Estimated by a model fitted to DFT

| Crystal | Symmetry | Case | Functional | Remark | Result |
|---|---|---|---|---|---|
| 3C-SiC | - | complex of a Be substitutional on C and a N substitutional on C (Be(C)–N(C)) | ML-predicted HSE06 | - | binding energy (positive if they attract) (Be_C(0) + N_C(+1) → Be_C–N_C(+1)) 0.42 eV |
| diamond cubic Si | Fd-3m | Zn on Si's site next to interstitial Cl | surrogate HSE06 | - | binding energy (positive if they attract) (Zn_Si(-1) + Cl_i(+1) → Zn_Si–Cl_i(0)) 1.36 eV |
| tetragonal ZrO₂ | - | interstitial He diffusion, neutral | ML-estimated r2SCAN | - | migration barrier 1.23 eV |
| ferroelectric orthorhombic HfO₂ | - | complex of a La substitutional on Hf and a Lu substitutional on Hf (La(Hf)–Lu(Hf)) | ML-HSE06 | shallow levels aren't counted | transition level above valence band (+1/0) 0.65 eV |
| rutile TiO2 | - | F on O's site next to K on Ti's site | ML-predicted HSE06 | - | binding energy (positive if they attract) (between neutral defects) 3.04 eV |
| α-Al2O3 | R-3c | Mg on Al's site next to interstitial F | surrogate HSE06 | shallow levels aren't counted | transition level above valence band (+1/0) 0.36 eV |
| alpha-Ge | - | complex of a substitutional Cl dopant and a substitutional S dopant (Cl(Ge)–S(Ge)) | estimated HSE06 | - | binding energy (positive if they attract) (Fermi level at the conduction band's bottom) 1.12 eV |
| low quartz (SiO₂) | - | complex of a P substitutional on Si and a K interstitial (P(Si)–Kᵢ) | surrogate HSE06 | - | binding energy (positive if they attract) (between neutral defects) 3.98 eV |
| wurtzite BeO | P6₃mc, No. 186 | complex of a Ga substitutional on Be and a Cu interstitial (Ga(Be)–Cuᵢ) | surrogate HSE06 | - | binding energy (positive if they attract) (Fermi level at the conduction band's bottom) 0.18 eV |
| orthorhombic NiSi | - | vacancy-mediated Ga diffusion on the Ni sublattice | surrogate r2SCAN | - | migration barrier 2.49 eV |
| HfZrO4 | Pc | Al on Zr's site next to S on O's site, an ordered alloy | ML-estimated HSE06 | shallow levels aren't counted | transition level above valence band (+3/+1) 2.11 eV |
| CuAu-I ordered InGaAs₂ | P4̄m2, No. 115 | complex of a Be substitutional on Ga and a Co interstitial (Be(Ga)–Coᵢ), ordered mixed crystal | estimated HSE06 | - | binding energy (positive if they attract) (between neutral defects) 1.14 eV |
| cubic AlAs | - | complex of a Sr substitutional on Al and a W substitutional on Al (Sr(Al)–W(Al)) | estimated HSE06 | - | binding energy (positive if they attract) (Fermi level at mid-gap) 0.54 eV |
| rhombohedral LaAlO₃ | - | interstitial Cr diffusion, +1 charge state | estimated HSE06 | - | migration barrier 1.82 eV |
| β-Si₃N₄ | P6₃/m, No. 176 | complex of a Mn interstitial and the Si self-interstitial (Mnᵢ–Siᵢ) | ML-predicted HSE06 | shallow levels aren't counted | transition level above valence band (-1/-2) 5.23 eV |
| wurtzite GaN | - | complex of a Sn substitutional on Ga and a Na interstitial (Sn(Ga)–Naᵢ) | ML-HSE06 | - | binding energy (positive if they attract) (Fermi level at the valence band's top) -0.45 eV |